Estimates, from a fitted model

Columns: ML-estimated bulk modulus B [GPa]; ML-estimated coefficient of thermal conductivity [W/(cm K)]
TlDy3H10: 58 0.0393
Mg3Al18W2: 90 0.062
Al3Rh4Zn: 200 1.05
Ti2CoC: 180 0.260
Au0.53Zr0.47F3.4: 16 0.0147
PO2F: 15 0.0327
MgTa2S6: 46 0.0465
TaSiNi: 220 0.101